Approximate values from a learned model (not simulated directly)

Crystal  Space group  System  Method  Remark  Result
Ba2AuZn6Al  R-3m  -  ML-DFT (r2SCAN)  -  energy of formation -0.3 eV per atom
BaBe3Ga2Ta2O12  P4_2/mcm, no. 132  -  ML-DFT (r2SCAN)  -  bulk modulus 205 GPa
AlTi3S6  P-31m  -  ML-DFT (r2SCAN)  -  shear modulus 53 GPa
PdRu2O4(210) slab  I-42d, no. 122  -  ML-DFT (r2SCAN)  -  surface energy 1.3 J/m²
1L BiOCl supported on Rh(111)  -  -  ML-r2SCAN+rVV10 with HSE06 band edges  this method failed a lab check  electron barrier -0.1 eV
ZrCuHgGe4Pd2O14  P4/nbm, no. 125  -  ML-r2SCAN+U  -  mean electron mass 10 electron masses
La2CuInS5  Pnma, no. 62  -  ML-r2SCANh  -  energy of formation -1.7 eV per atom
Zr0.8Al0.2S1.38N0.35 gate dielectric on Si  -  -  ML-r2SCAN with hybrid band edges  a learned potential made the glass; this method failed a lab check  electron barrier 0.7 eV
Sr3ZrSe5  P-1, no. 2  -  ML-DFT (r2SCAN)  -  bulk modulus 43 GPa
amorphous SiBaYON (29.6 at.% Si, 8.5 at.% Ba, 2.4 at.% Y, 35.7 at.% O and 23.8 at.% N)  -  -  ML-r2SCAN+rVV10  a learned potential made the glass  formation energy -2.3 eV/atom
Hf7MnFe5W2Au  Pm, no. 6  -  ML-DFT (r2SCAN)  -  shear modulus 66 GPa
Sr4Si5Ge3Pt3Au  P4mm  (001) surface  an ML model of the study of adsorption in HSE06 (starting from r2SCAN's structures)  -  adsorption energy of S by HSE06 -1.7 eV